Estimated by a model fitted to DFT

- Pm-3m HoHg(110) on I-42d CuInSe2(101): ML-r²SCAN+rVV10 (remark: this method failed a lab check: work of separation) work of separation W_sep 1.9 J m-2
- Bi4Se3(0001) deposited on Cu2ZnGeS4(110): ML-r²SCAN+rVV10 (remark: this method failed a lab check: work of separation) work of separation W_sep 0.37 J m-2
- Pmn21 Ag3PSe4(010) on P41212 TeO2(110): ML-r²SCAN+rVV10 work of separation W_sep 0.46 J m-2
- Im-3m Mo(100) on R-3m CuFeO2(01-12): ML-r²SCAN+rVV10 (remark: this method failed a lab check: work of separation) work of separation W_sep 2.51 J m-2
- MgAl2O4(110) deposited on GdScO3(100): ML-r²SCAN+rVV10 work of separation W_sep 3.05 J m-2
- Sb(0001) on HfGeO4(112): ML-r²SCAN+rVV10 (remark: this method failed a lab check: a work of adhesion's change between two substrates) work of separation W_sep 0.42 J m-2
- Fm-3m ScSb(100) on Fm-3m PbS(100): ML-r²SCAN+rVV10 (remark: this method failed a lab check: work of separation) work of separation W_sep 1.25 J m-2
- I4/mmm Gd2BiO2(001) on Pm-3n Mo3Ge(100): ML-r²SCAN+rVV10 work of separation W_sep 2.93 J m-2
- Li3As(0001) deposited on SnTe(111): ML-r²SCAN+rVV10 work of separation W_sep 0.72 J m-2
- Ta2Ni(110) deposited on Li(110): ML-r²SCAN+rVV10 work of separation W_sep 2.3 J m-2
- TiSe2(0001) deposited on FeAs2(101): ML-r²SCAN+rVV10 (remark: this method failed a lab check: work of separation) work of separation W_sep 0.8 J m-2
- Rh(100) deposited on TiRu(110): ML-r²SCAN+rVV10 work of separation W_sep 5.48 J m-2
- LaH2(111) deposited on NaAlF4(010): ML-r²SCAN+rVV10 (remark: this method failed a lab check: work of separation) work of separation W_sep 0.41 J m-2
- IrF3(0001) deposited on KLaTe2(0001): ML-r²SCAN+rVV10 work of separation W_sep 1.14 J m-2
- LaMg3(100) deposited on MoSi2(110): ML-r²SCAN+rVV10 work of separation W_sep 2.33 J m-2
- RbO(001) deposited on CaZrO3(001): ML-r²SCAN+rVV10 work of separation W_sep 0.26 J m-2
- In(110) deposited on SmRh(111): ML-r²SCAN+rVV10 work of separation W_sep 2.56 J m-2
- AuSn(10-11) deposited on LiI(100): ML-r²SCAN+rVV10 (remark: this method failed a lab check: work of separation) work of separation W_sep 0.41 J m-2
- Pd3Sn(100) deposited on Ir(100): ML-r²SCAN+rVV10 work of separation W_sep 4.25 J m-2
- TiSi2(010) [Cmcm] deposited on Co2Si(001): ML-r²SCAN+rVV10 work of separation W_sep 4.45 J m-2
- P-3m1 BaMg2Sb2(0001) on P-3m1 Nd2O2S(0001): ML-r²SCAN+rVV10 work of separation W_sep 0.83 J m-2
- Cmc21 K2Se3(010) on Pnma Ba3GeO(010): ML-r²SCAN+rVV10 work of separation W_sep 1.26 J m-2
- BaPdS2(110) deposited on TaBO4(100): ML-r²SCAN+rVV10 work of separation W_sep 0.65 J m-2
- GaAs(110) deposited on B6As(10-11): ML-r²SCAN+rVV10 work of separation W_sep 1.84 J m-2
- I4/mmm TiGa3(001) on I41/amd BaCu2O2(001): ML-r²SCAN+rVV10 (remark: this method failed a lab check: work of separation) work of separation W_sep 1.72 J m-2
- HfSi(210) deposited on rhombohedral Ga2O3(01-12): ML-r²SCAN+rVV10 (remark: this method failed a lab check: work of separation) work of separation W_sep 2.09 J m-2
- Ni3Ge(110) deposited on LiC(011): ML-r²SCAN+rVV10 (remark: this method failed a lab check: work of separation) work of separation W_sep 2.48 J m-2
- hexagonal NbN(10-10) deposited on ZnTe(111)A: ML-r²SCAN+rVV10 (remark: this method failed a lab check: work of separation) work of separation W_sep 0.48 J m-2
- BaPd(010) deposited on TiSi2(111) [Fddd]: ML-r²SCAN+rVV10 work of separation W_sep 1.45 J m-2
- Pd(110) deposited on LaTe(100): ML-r²SCAN+rVV10 work of separation W_sep 2.96 J m-2
- P63/mmc Cd(0001) on Pm-3m Rb3AuO(110): ML-r²SCAN+rVV10 (remark: this method failed a lab check: work of separation) work of separation W_sep 0.59 J m-2
- VIr3(110) deposited on Cu2ZnGeS4(110): ML-r²SCAN+rVV10 (remark: this method failed a lab check: work of separation) work of separation W_sep 1.97 J m-2